Mg2Zr (I41/acd) was studied in ML-r2SCAN meta-GGA, where its plasma frequency ωp equals 3.39 eV.
SrLaPt8B2 (P6/mmm) was studied in ML-r2SCAN meta-GGA, where its plasma frequency ωp equals 3.80 eV.
tetragonal In2CoNi6SnAu3 (I4/mmm) was studied in ML-r2SCAN meta-GGA, where its plasma frequency ωp equals 4.37 eV.
Within ML-r2SCAN meta-GGA, rhombohedral Pd3AuSn6 (R-3m) is found to have a plasma frequency ωp of 5.62 eV.
tetragonal La6PdCu (I4/mmm) was studied in ML-r2SCAN meta-GGA, where its plasma frequency ωp equals 2.94 eV.
rhombohedral Ni2RuPdAl4 (R-3m) was studied in ML-r2SCAN meta-GGA, where its plasma frequency ωp equals 4.99 eV.
Within ML-r2SCAN meta-GGA, NiSnCu (Pca21) is found to have a plasma frequency ωp of 5.06 eV.
orthorhombic NiCo2Al3 (Cmcm) was studied in ML-r2SCAN meta-GGA, where its plasma frequency ωp equals 3.96 eV.
Within ML-r2SCAN meta-GGA, tetragonal Nb4ZnSi (P4/mcc) is found to have a plasma frequency ωp of 3.24 eV.
Within ML-r2SCAN meta-GGA, orthorhombic Ca2MgTcO6 (Cccm) is found to have a plasma frequency ωp of 0.65 eV.
triclinic Nb14CoCuSnPt2 (P1) was studied in ML-r2SCAN meta-GGA, where its plasma frequency ωp equals 2.28 eV.
Within ML-r2SCAN meta-GGA, BeRu3 (Imm2) is found to have a plasma frequency ωp of 6.22 eV.
Pm3TlC (P-3m1) was studied in ML-r²SCAN, from the Fermi surface, where its directionally averaged Drude plasma energy equals 1.29 eV.
hexagonal BaPd6Sn4 (P-6m2) was studied in ML-r2SCAN meta-GGA, where its plasma frequency ωp equals 3.72 eV.
orthorhombic CsBaAu2Al (Cmcm) was studied in ML-r2SCAN meta-GGA, where its plasma frequency ωp equals 2.69 eV.
Within ML-r2SCAN meta-GGA, monoclinic Zn2Pt4Cu5 (P2/m) is found to have a plasma frequency ωp of 5.26 eV.
Within ML-r2SCAN meta-GGA, orthorhombic AgZr6N4 (Cmcm) is found to have a plasma frequency ωp of 2.92 eV.
Within ML-r2SCAN meta-GGA, hexagonal CaYPt4In2 (P-6m2) is found to have a plasma frequency ωp of 4.91 eV.
Within ML-r2SCAN meta-GGA, Ti2AgSn (P4/mmm) is found to have a plasma frequency ωp of 3.19 eV.
Within ML-r2SCAN meta-GGA, tetragonal Ti7Pd (I4/mmm) is found to have a plasma frequency ωp of 2.62 eV.
Within ML-r2SCAN meta-GGA, orthorhombic Hf3NiIr2PdGa2 (Amm2) is found to have a plasma frequency ωp of 3.27 eV.
trigonal Ho3Nb3P7 (P3_1) was studied in ML-r²SCAN+rVV10, where its plasma frequency ωp equals 2.04 eV.
Within ML-r2SCAN meta-GGA, orthorhombic In5Ge2Bi2 (Cmce) is found to have a plasma frequency ωp of 4.15 eV.
monoclinic Mn3Re3C2S3N (C2/m) was studied in ML-r2SCAN meta-GGA, where its plasma frequency ωp equals 1.40 eV.
Within ML-r2SCAN meta-GGA, rhombohedral Sc4Pd2Pt (R-3m) is found to have a plasma frequency ωp of 3.57 eV.
hexagonal Y3AgIn3Al2 (P-62m) was studied in ML-r2SCAN meta-GGA, where its plasma frequency ωp equals 3.07 eV.
monoclinic La6SrAl2Se3 (C2/m) was studied in ML-r²SCAN+rVV10, where its plasma frequency ωp equals 1.98 eV.
Within ML-r²SCAN+rVV10, tetragonal ordered BaGa1.5In0.5Al2 (P-4m2) is found to have a plasma frequency ωp of 3.68 eV.
orthorhombic CaMn2Al3Cu5 (Cmcm) was studied in ML-r2SCAN meta-GGA, where its plasma frequency ωp equals 3.19 eV.
Within ML-r2SCAN meta-GGA, ThCo2Ge2 (I4/mmm) is found to have a plasma frequency ωp of 3.84 eV.
orthorhombic Pt4Fe3Co (Pmmm) was studied in ML-r2SCAN meta-GGA, where its plasma frequency ωp equals 5.83 eV.
Ca2Sm3P (Fmmm) was studied in ML-r2SCAN meta-GGA, where its plasma frequency ωp equals 1.76 eV.